Estimates for ideal, clean interfaces

We ran surrogate r²SCAN+rVV10 on cubic TiC(100) with a tetragonal WB(112) overlayer and found that its ideal work of separation is 3.62 J m⁻².
When rhombohedral CuInO2(01-12) with a cubic RbCaF3(110) overlayer is calculated with surrogate r²SCAN+rVV10, the ideal work of separation is 1.03 J m⁻².
When B2 ErMg(111) with a trigonal Ti6O(10-10) overlayer is calculated with surrogate r²SCAN+rVV10, the ideal work of separation is 3.13 J m⁻².
When orthorhombic Cu2GeTe3(010) with a CrB-type TaB(001) overlayer is calculated with surrogate r²SCAN+rVV10, the ideal work of separation is 2.15 J m⁻².
When C2/m Ti8Se3(001) on Fm-3m Na2O(110) is calculated with surrogate r²SCAN+rVV10 (remark: this method failed a lab check: work of separation), the ideal work of separation is 1.73 J m⁻².
When tetragonal Co2B(110) with a hexagonal TaSi2(0001) overlayer is calculated with surrogate r²SCAN+rVV10, the ideal work of separation is 4.89 J m⁻².
We ran surrogate r²SCAN+rVV10 on tetragonal InGaSb2(100) [zincblende (110)] with a rutile IrO2(100) overlayer (remark: this method failed a lab check: work of separation) and found that its ideal work of separation is 2.09 J m⁻².
When orthorhombic Nb2B3(010) with an α-W(100) overlayer is calculated with surrogate r²SCAN+rVV10, the ideal work of separation is 7.64 J m⁻².
We ran surrogate r²SCAN+rVV10 on P42/mnm MoO2(001) on Fd-3m Y2Ti2O7(100) (remark: this method failed a lab check: work of separation) and found that its ideal work of separation is 1.99 J m⁻².
When I4/mcm Pt3Ge(211) on Pm-3m VTc(110) is calculated with surrogate r²SCAN+rVV10, the ideal work of separation is 4.58 J m⁻².
We ran surrogate r²SCAN+rVV10 on orthorhombic CaBr2(010) with a tetragonal SnO2(110) overlayer and found that its ideal work of separation is 1.19 J m⁻².
We ran surrogate r²SCAN+rVV10 on cubic KMgF3(100) with a cubic KNiF3(100) overlayer and found that its ideal work of separation is 1.4 J m⁻².
When I4/mmm Pa(110) on P-4m2 InGaP2(001) [zincblende (100)] is calculated with surrogate r²SCAN+rVV10 (remark: this method failed a lab check: work of separation), the ideal work of separation is 2.87 J m⁻².
When cubic GaP(110) with a cubic BaF2(110) overlayer is calculated with surrogate r²SCAN+rVV10, the ideal work of separation is 0.26 J m⁻².
We ran surrogate r²SCAN+rVV10 on rhombohedral CrGeTe3(0001) with a trigonal SrMg2Bi2(0001) overlayer and found that its ideal work of separation is 0.43 J m⁻².
We ran surrogate r²SCAN+rVV10 on cubic NaBr(100) with a 413 MAX phase AlTi4N3(0001) overlayer (remark: this method failed a lab check: work of separation) and found that its ideal work of separation is 0.59 J m⁻².
We ran surrogate r²SCAN+rVV10 on Pnma CsPbBr3(010) on Fd-3m Co3O4(100) and found that its ideal work of separation is 1.02 J m⁻².
We ran surrogate r²SCAN+rVV10 on Fm-3m KBr(100) on C2/c BiVO4(11-1) and found that its ideal work of separation is 0.45 J m⁻².
We ran surrogate r²SCAN+rVV10 on P213 PdGa(110) on P6/mmm TaB2(10-11) and found that its ideal work of separation is 2.39 J m⁻².
When cubic Cu3Au(111) with a rhombohedral Ti8C5(0001) overlayer is calculated with surrogate r²SCAN+rVV10, the ideal work of separation is 4.11 J m⁻².
When perovskite CaSnO3(001) with a cubic ZrOS(110) overlayer is calculated with surrogate r²SCAN+rVV10, the ideal work of separation is 1.74 J m⁻².
When rhombohedral KPrS2(10-14) with a hexagonal Ti(10-10) overlayer is calculated with surrogate r²SCAN+rVV10 (remark: this method failed a lab check: work of separation), the ideal work of separation is 1.54 J m⁻².
We ran surrogate r²SCAN+rVV10 on Im-3m K(110) on P63/mmc InSe(0001) (remark: this method failed a lab check: work of separation) and found that its ideal work of separation is 0.65 J m⁻².
When P63/mmc Er(0001) on Fm-3m MnO(100) is calculated with surrogate r²SCAN+rVV10 (remark: this method failed a lab check: work of separation), the ideal work of separation is 2.21 J m⁻².